Task: estimate the ML-r²SCAN+rVV10 result for Ni₂InSb₃ [Imm2, no. 44].
Answer: crystal density 7.83 g/cm^3

Q: What does ML-r2SCAN meta-GGA give for Au₂PtIn [P4/mmm, no. 123]?
A: The crystal density is 16.6 g/cm^3.

Task: estimate the ML-r²SCAN+U result for CuCa(AsO₄)(OH) [Pnma, no. 62].
Answer: crystal density 4.16 g/cm^3

Task: estimate the ML-r2SCAN meta-GGA result for RbTa₂VZn₃MoO₁₄ [P1̄, no. 2].
Answer: crystal density 4.89 g/cm^3

Q: What does ML-r2SCAN meta-GGA give for TaNi₂Pd [Pm, no. 6]?
A: The crystal density is 12.9 g/cm^3.

Task: estimate the ML-r2SCAN meta-GGA result for Si₆Te [P3̄m1, no. 164].
Answer: crystal density 3.08 g/cm^3

Q: What does ML-r2SCAN meta-GGA give for SrScTa₄ [Cmcm, no. 63]?
A: The crystal density is 10.1 g/cm^3.

Task: estimate the ML-r²SCAN+rVV10 result for YCl₃ [R3̄, no. 148].
Answer: crystal density 2.77 g/cm^3